Surrogate-model predictions

Formula  Symmetry  Case  Theory  Remark  Result
SiO2  P3221  Ga atom at an interstitial site in charge state +1, α-quartz  ML-predicted r2SCAN  -  long-range migration barrier 0.24 eV
wurtzite BeO  P63mc  Ca on the Be site next to a Li atom at an interstitial site  estimated HSE06  -  energy released by the reaction Ca_Be(-2) + Li_i(-1) → Ca_Be–Li_i(-3) 0.8 eV
β-Si3N4  P63/m  Ag at a Si site next to Hf in place of one Si atom  estimated HSE06  -  charge-conserving binding energy for Ag_Si(+1) + Hf_Si(0) → Ag_Si–Hf_Si(+1) 0.35 eV
θ-Al2O3  -  one Sn atom in place of a host Al atom with substitutional S on the O site as its nearest neighbour  ML-HSE06  -  association energy for S_O(0) + Sn_Al(+1) → S_O–Sn_Al(+1) 0.34 eV
monoclinic ZrO2  -  Fe substituting for Zr beside a Be_Zr substitution  estimated HSE06  -  binding energy (attraction positive) for Be_Zr(-1) + Fe_Zr(-1) → Be_Zr–Fe_Zr(-2) 0.43 eV
wurtzite GaN  -  F_N-V_N complex  estimated HSE06  -  binding energy (positive if they attract) (F_N(0) + v_N(+1) → F_N–v_N(+1)) 0.74 eV
ZnS  F-43m  vacancy-assisted Si on Zn sites (with V_Zn) in charge state 0, zinc-blende  ML-estimated r2SCAN  -  migration barrier 1.94 eV
3C-SiC  -  palladium atom occupying a carbon site beside carbon at a silicon site  surrogate HSE06  -  binding energy with the Fermi level at the conduction band's bottom 2.11 eV
hafnon, HfSiO4  -  complex of the K_Si substitutional defect and a single In atom replacing Si at nearest-neighbour separation  ML-estimated HSE06  -  binding energy of the pair in charge state -2 0.25 eV
rock-salt MgO  -  complex of C substituting for Mg and substitutional N on the O sublattice  surrogate HSE06  shallow levels aren't counted  -1/-3 level relative to the VBM 6.27 eV
zinc-blende AlAs  -  Sn_Al substitutional defect immediately neighbouring a single Be atom replacing Al  ML-predicted HSE06  -  binding energy with the Fermi level at the valence band's top 0.39 eV
ZB GaAs  -  substitutional Ti on the Ga site and the Zr-on-Ga substitution side by side  surrogate HSE06  -  binding energy of the pair in charge state +1 0.06 eV
zinc-blende InP  -  Y on In's site next to a vacancy of P  ML-estimated HSE06  shallow levels aren't counted  transition level above valence band (+3/+1) 0.16 eV
bulk 2H-MoS2  -  nearest-neighbor pair of a zinc atom occupying a molybdenum site and a titanium atom occupying a molybdenum site  surrogate HSE06  -  binding energy (Fermi level at the valence band's top) 0.49 eV
ZnO  P63mc  interstitial Sn atoms carrying total charge 0, wurtzite  estimated r2SCAN  -  rate-limiting migration barrier 0.86 eV
h-BN  -  Zr substituting for B and In on the B sublattice on neighbouring sites  ML-predicted HSE06  shallow levels aren't counted  0/-1 level, VBM-referenced 4.13 eV
HfZrO4  Pc  interstitial H next to interstitial Li, an ordered alloy  ML-predicted HSE06  shallow levels aren't counted  transition level above valence band (+2/0) 3.76 eV
fcc Ir  -  O(Ir) diffusing via V(Ir)  ML-estimated r2SCAN  -  diffusion barrier 1.7 eV
zinc-blende ZnTe  -  nearest-neighbor pair of fluorine at a tellurium site and carbon in place of one tellurium atom  ML-HSE06  -  binding energy (positive if they attract) (between neutral defects) 1.93 eV
InGaZnO4  P2/m  Re_Zn-V_Zn complex, an ordered alloy  surrogate HSE06  shallow levels aren't counted  +1/0 charge-state transition energy above the VBM 2.4 eV
W  Im-3m  C substituting W and migrating via a W vacancy, bcc  ML-estimated r2SCAN  -  migration enthalpy 1.77 eV
polar orthorhombic HfO2  Pca21  nearest-neighbor pair of Y replacing a Hf atom and a Fe_Hf substitution  ML-HSE06  shallow levels aren't counted  ε(+2/+1) above the valence band maximum 0.3 eV
GeO2  P42/mnm  Mo_Ge bound to a nearest-neighbour Ge vacancy, q = -2, rutile  surrogate HSE06  -  migration barrier 3.3 eV
wurtzite AlN  -  Cd_Al-Cd_Al complex  estimated HSE06  -  pair binding energy at total charge +1 0.2 eV